Values estimated by a neural network for possibly hypothetical materials.

compound & method & remark & result \\
\hline
amorphous Si$_{0.8}$Hf$_{0.2}$O$_{1.71}$N$_{0.19}$/4H-SiC gate stack & ML-r²SCAN with hybrid band edges & a learned potential made the glass; this method failed a lab check & conduction band offset (CBO, Si$_{0.8}$Hf$_{0.2}$O$_{1.71}$N$_{0.19}$ relative to 4H-SiC) 2.35 eV \\
amorphous La$_{0.9}$Si$_{0.1}$O$_{0.94}$N$_{0.4}$/4H-SiC gate stack & ML-r²SCAN with hybrid band edges & a learned potential made the glass; this method failed a lab check & conduction band offset (CBO, La$_{0.9}$Si$_{0.1}$O$_{0.94}$N$_{0.4}$ relative to 4H-SiC) -0.05 eV \\
amorphous P$_{0.7}$Sm$_{0.3}$O$_{2.2}$/GaN gate stack & ML-r²SCAN with hybrid band edges & a learned potential made the glass; this method failed a lab check; 4f levels left out & conduction band offset (CBO, P$_{0.7}$Sm$_{0.3}$O$_{2.2}$ relative to GaN) 4.18 eV \\
amorphous Y$_{0.9}$Ge$_{0.1}$O$_{1.55}$/1L MoS$_{2}$ gate stack & ML-r²SCAN with hybrid band edges & a learned potential made the glass; this method failed a lab check & conduction band offset (CBO, Y$_{0.9}$Ge$_{0.1}$O$_{1.55}$ relative to MoS$_{2}$) 3.32 eV \\